ML-HSE06+SOC gives InAs/Hg0.5Zn0.0625Mg0.4375Se on InP(001) (remark: this method failed a lab check) a conduction band lineup (Hg0.5Zn0.0625Mg0.4375Se measured from InAs) of 0.1 eV.